Estimates, from a fitted model

Columns: ML-estimated band gap [electron-volts]; ML-estimated Debye temperature [K]; ML-estimated static dielectric constant; ML-estimated fusion temperature [K]
Cs2H6Te: 3.58 130 6.4 536
Cu2Zn0.59Cd0.41GeSe4: 1.31 251 12 1112
K3.88Rb0.12Be3O5: 4.52 404 7.9 1340
Ge2Te3: 1.02 149 19 686
EuGeLi6S7Zn: 2.47 338 9 1277
Cs2Pd0.5Zn0.5O8: 2.22 199 5.8 725
Cd0.14Hg0.06In2.4Ag0.4Te4: 0.68 159 14 1009
FRb0.9V0.1: 4.31 226 6.4 928
O24PrSc15: 5.89 658 17 2512
Ca2In2Se5: 2.11 201 13 1314
As2CsO7Yb: 3.62 297 9 1487
Ni0.2Mg0.8O: 4.50 842 10 2662
AlAs0.05P0.95: 2.39 523 10 2258
monoclinic AgLa0.97Pr0.03SiO4 [No. 14]: 4.01 366 14 1525
Ba4I2S9Te3: 2.27 176 11 1057
Ag3S4Sb: 1.47 180 10 909
GeIn2K2Se6: 2.30 164 9 956
AlSe: 2.32 243 8 1375
Mg3Sb0.8Bi1.2: 0.16 192 31 1140
HfMg2S4 [I4/mmm]: 2.76 309 14 1705
K6NaNdSe8Zn3: 2.64 204 10 1161
AlGe3KOsSe10: 1.75 184 10 1020
Pb0.9Sn0.1S: 0.51 199 210 1202
Li2Se4SnSr: 2.25 219 12 1204